Values estimated by a neural network for known or invented materials (not calculations):

Formula; Symmetry; Case; Functional; Remark; Acceptor ionization energy (0/-) [eV]
Al11O15N; P1; Au incorporated on the O sublattice (Au_O); ML-hybrid DFT (HSE06); further charges may be stable; 3.63
Ti3Bi2O9; P63/m; Fe incorporated on the Bi sublattice (Fe_Bi); ML-DD-RSH-CAM; further charges may be stable; 2.61
CdAg2SiSe2S2; C2; P incorporated on the Si sublattice (P_Si); ML-r²SCAN with HSE06 band edges; further charges may be stable; 1.54
CdZnS2; P-4m2; In on Cd's site; ML-r²SCAN with HSE06 band edges; further charges may be stable; 2.66